Output of a DFT surrogate for materials that may not exist (not simulated directly):

S in Ir at 600 K by ML-r2SCAN → segregation free energy at grain boundaries (ΔF_seg) -1.87 eV
S-doped Rh at 500 K by ML-r2SCAN → segregation free energy at grain boundaries (ΔF_seg) -1.59 eV
O in hcp Co at 750 K by ML-r2SCAN → segregation free energy at grain boundaries (ΔF_seg) -0.87 eV
Nb-doped hcp-Co at 900 K by ML-r2SCAN → segregation free energy at grain boundaries (ΔF_seg) -0.48 eV
Au-doped Al at 450 K by ML-r2SCAN → segregation free energy at grain boundaries (ΔF_seg) -0.46 eV
N-doped Cu at 800 K by ML-r2SCAN → segregation free energy at grain boundaries (ΔF_seg) -0.57 eV
Tl in Al at 850 K by ML-r2SCAN → segregation free energy at grain boundaries (ΔF_seg) -0.74 eV
I-doped Ag at 600 K by ML-r2SCAN → segregation free energy at grain boundaries (ΔF_seg) -0.63 eV
Cr-doped Rh at 900 K by ML-r2SCAN → segregation free energy at grain boundaries (ΔF_seg) -0.11 eV
O-doped Al at 550 K by ML-r2SCAN → segregation free energy at grain boundaries (ΔF_seg) -0.33 eV
K-doped Ir at 550 K by ML-r2SCAN → segregation free energy at grain boundaries (ΔF_seg) -2.13 eV
Cl-doped Al at 650 K by ML-r2SCAN → segregation free energy at grain boundaries (ΔF_seg) -1.41 eV
I-doped Ag at 400 K by ML-r2SCAN → segregation free energy at grain boundaries (ΔF_seg) -0.70 eV
Tl-doped Pt at 700 K by ML-r2SCAN → segregation free energy at grain boundaries (ΔF_seg) -0.43 eV
Ca-doped Pd at 400 K by ML-r2SCAN → segregation free energy at grain boundaries (ΔF_seg) -0.66 eV
Mg-doped Cu at 900 K by ML-r2SCAN → segregation free energy at grain boundaries (ΔF_seg) -0.44 eV
Mg in Pt at 700 K by ML-r2SCAN → segregation free energy at grain boundaries (ΔF_seg) 0.04 eV
O-doped Ag at 400 K by ML-r2SCAN → segregation free energy at grain boundaries (ΔF_seg) -0.42 eV
Zn-doped Pd at 800 K by ML-r2SCAN → segregation free energy at grain boundaries (ΔF_seg) -0.11 eV
Se-doped Ru at 900 K by ML-r2SCAN → segregation free energy at grain boundaries (ΔF_seg) -1.18 eV
Ba-doped Au at 750 K by ML-r2SCAN → segregation free energy at grain boundaries (ΔF_seg) -1.60 eV
Tl-doped Ti at 900 K by ML-r2SCAN → segregation free energy at grain boundaries (ΔF_seg) -0.33 eV
Br-doped hcp-Co at 550 K by ML-r2SCAN → segregation free energy at grain boundaries (ΔF_seg) -1.12 eV
O in Ni at 750 K by ML-r2SCAN → segregation free energy at grain boundaries (ΔF_seg) -1.29 eV